ML-r²SCAN gives calcium tin germanide (CaSn2Ge) [P4mm] a plasma frequency ωp of 4.9 eV.
ML-r²SCAN gives Zr2Rh6In [C2/m] a plasma frequency ωp of 3.1 eV.
ML-r²SCAN predicts that Ca2NbZn5 [Cmcm] has a plasma frequency ωp of 2.7 eV.
ML-r²SCAN gives cobalt nickel antimonide (Co3NiSb4) [P63/mmc] a plasma frequency ωp of 3.8 eV.
ML-r²SCAN gives intermetallic TbAuIn2 [Cmcm] a plasma frequency ωp of 3.8 eV.
ML-r²SCAN predicts that intermetallic Cu2TaNa [Imm2] has a plasma frequency ωp of 4.4 eV.
ML-r²SCAN predicts that Sc4Pd4Ni5 [I4/m] has a plasma frequency ωp of 2.9 eV.
ML-r²SCAN predicts that Ba2Mg12Ta5Nb7Cu12 [Pm] has a plasma frequency ωp of 2.3 eV.
ML-r²SCAN gives calcium gallium germanide (CaGa3Ge) [Pmmn] a plasma frequency ωp of 5.1 eV.
ML-r²SCAN gives intermetallic MnCoPdSn [F-43m] a plasma frequency ωp of 6.0 eV.
ML-r²SCAN predicts that Sr4Zn4Si4Ge3 [C2/m] has a plasma frequency ωp of 2.4 eV.
ML-r²SCAN predicts that intermetallic Ca4Mg4Mn3Ir3 [Pmm2] has a plasma frequency ωp of 2.4 eV.
ML-r²SCAN gives intermetallic Ca2Ag3AlSn4 [P-4m2] a plasma frequency ωp of 4.3 eV.
ML-r²SCAN predicts that Co3RhGa4 [Pmmm] has a plasma frequency ωp of 4.0 eV.
ML-r²SCAN gives hafnium gold nitride (Hf3AuN) [Cmcm] a plasma frequency ωp of 3.4 eV.
ML-r²SCAN gives Al4BC [P3m1] a plasma frequency ωp of 5.6 eV.
ML-r²SCAN predicts that magnesium dysprosium germanide (Mg4DyGe5) [Pna21] has a plasma frequency ωp of 3.7 eV.
ML-r²SCAN predicts that chromium cobalt zinc phosphide (CrCo2ZnP) [P4/mmm] has a plasma frequency ωp of 3.3 eV.
ML-r²SCAN predicts that HgPdIr2O6 [Cmmm] has a plasma frequency ωp of 2.1 eV.
ML-r²SCAN gives VWCr2 [P4/mmm] a plasma frequency ωp of 6.0 eV.
ML-r²SCAN gives intermetallic ScHfSn4 [Cmmm] an intraband plasma energy at the r2SCAN level of 4.5 eV.
ML-r²SCAN gives La6PdZn5 [Cmmm] a plasma frequency ωp of 3.2 eV.
ML-r2SCAN+U predicts that europium iron oxide (Eu3FeO7) [Cmcm] has a plasma frequency ωp of 0.9 eV.
ML-r2SCAN+rVV10 predicts that intermetallic Pt3Sn2Bi2 [C2/m] has a plasma frequency ωp of 4.9 eV.
ML-r²SCAN gives intermetallic CaHf9Pd3 [Pbam] a plasma frequency ωp of 2.2 eV.
ML-r²SCAN gives LiCo2Al [I4/mmm] a plasma frequency ωp of 5.3 eV.
ML-r²SCAN predicts that LaPr14Cd7Cu3Pd14 [P4/mbm] has a plasma frequency ωp of 2.7 eV.
ML-r²SCAN gives intermetallic FePd8Cu2 [C2/m] a plasma frequency ωp of 4.1 eV.
ML-r²SCAN predicts that intermetallic VIr4CuIn2 [P4/mmm] has a plasma frequency ωp of 3.3 eV.
ML-r²SCAN gives rhodium nickel arsenide (RhNi4As12) [Im-3] a plasma frequency ωp of 3.1 eV.
ML-r2SCAN+rVV10 predicts that BaSrInTeSe5 [I4mm] has a plasma frequency ωp of 4.2 eV.
ML-r²SCAN predicts that IrTa3Fe4 [P4/mmm] has a plasma frequency ωp of 3.6 eV.